Output of a DFT surrogate for real and hypothetical materials (not simulated directly):

With ML-HSE06 + spin-orbit coupling, we obtain for the SiSn (6.25% Sn)/Al0.8125Ga0.1875As0.875P0.125 interface, strained to Ge (001) (remark: this method failed a lab check) a conduction band step from Si0.9375Sn0.0625 to Al0.8125Ga0.1875As0.875P0.125 of 0.6 eV.

Calculations on the LaGaO3/AgNbO3 interface, strained to NaTa0.25Sb0.75O3 (001) with an ML model of a dielectric-dependent hybrid + spin-orbit coupling (remark: this method failed a lab check) yield a valence band step from AgNbO3 to LaGaO3 of -1.1 eV.